Properties predicted by machine learning for possibly hypothetical materials (not calculations)

When the β-Ga2O3/β-Al0.25In0.5Ga1.25O3 interface on β-Al1.5In0.5O3(−201) is calculated with an ML model of a dielectric-dependent hybrid with spin–orbit coupling (remark: this method failed a lab check), the hole barrier from the first layer into the second is -0.38 eV. When the KNbO3/Ba0.5Ca0.5TiO3 interface on KTaO3(001) is calculated with an ML model of a dielectric-dependent hybrid with spin–orbit coupling (remark: this method failed a lab check), the hole barrier from the first layer into the second is -0.11 eV. When the BiAlO3/LaAl0.75Sc0.25O3 interface on CaTiO3(001) is calculated with an ML model of a dielectric-dependent hybrid with spin–orbit coupling (remark: this method failed a lab check), the hole barrier from the first layer into the second is 0.90 eV. When β-Al1.25In0.25Ga0.5O3/β-Al1.5In0.5O3 on β-In2O3(010) is calculated with an ML model of a dielectric-dependent hybrid with spin–orbit coupling (remark: this method failed a lab check), the hole barrier from the first layer into the second is 0.13 eV. When the β-(Al0.125Ga0.875)2O3/β-Ga2O3 interface on β-Al1.25In0.5Ga0.25O3(001) is calculated with an ML model of a dielectric-dependent hybrid with spin–orbit coupling (remark: this method failed a lab check), the hole barrier from the first layer into the second is 0.00 eV. We ran an ML model of a dielectric-dependent hybrid with spin–orbit coupling on the β-(Al0.75Ga0.25)2O3/β-AlIn0.25Ga0.75O3 interface on β-Ga2O3(001) (remark: this method failed a lab check) and found that its hole barrier from the first layer into the second is -0.14 eV. When Sr0.5Pb0.5Zr0.25Ti0.75O3/LaSc0.5Lu0.5O3 on K0.5Ag0.5TaO3(001) is calculated with an ML model of a dielectric-dependent hybrid with spin–orbit coupling (remark: this method failed a lab check), the hole barrier from the first layer into the second is 0.51 eV. When the AgTaO3/Ba0.5Pb0.5SnO3 interface on SrTiO3(001) is calculated with an ML model of a dielectric-dependent hybrid with spin–orbit coupling (remark: this method failed a lab check), the hole barrier from the first layer into the second is 0.38 eV. We ran an ML model of a dielectric-dependent hybrid with spin–orbit coupling on the BiScO3/BaSn0.25Ge0.75O3 interface on BiAl0.5Lu0.5O3(001) (remark: this method failed a lab check) and found that its hole barrier from the first layer into the second is 1.04 eV. We ran an ML model of a dielectric-dependent hybrid with spin–orbit coupling on AgNbO3/PbTiO3 on SrTiO3(001) (remark: this method failed a lab check) and found that its hole barrier from the first layer into the second is -0.23 eV. We ran an ML model of a dielectric-dependent hybrid with spin–orbit coupling on the LaGa0.5Bi0.5S3/KTa0.5Sb0.5O3 interface on AgTaO3(001) (remark: this method failed a lab check) and found that its hole barrier from the first layer into the second is 0.88 eV. When SrZrO3/K0.5Na0.5SbO3 on KTa0.25Nb0.75O3(001) is calculated with an ML model of a dielectric-dependent hybrid with spin–orbit coupling (remark: this method failed a lab check), the hole barrier from the first layer into the second is 0.07 eV.